These calculated values have been blurred a little, so none is exact

| formula | case | method | pair binding energy (Al_La(0) + Ge_La(-1) → Al_La–Ge_La(-1)) [eV] |
|---|---|---|---|
| A-La2O3 | first-neighbour pair formed by one Al atom in place of a host La atom and the Ge_La substitutional defect | approximate HSE06 | 0.44 |